Estimated by a model fitted to DFT

1. monoclinic HfO2 (space group P21/c), Cd on Hf's site next to interstitial Mn: ML-HSE06 (remark: shallow levels aren't counted) donor level (1+/0) above E_v 2.59 eV
2. monoclinic ZrO₂, Fᵢ–Se_O pair: estimated HSE06 (remark: shallow levels aren't counted) double donor level (2+/1+) above E_v 1.18 eV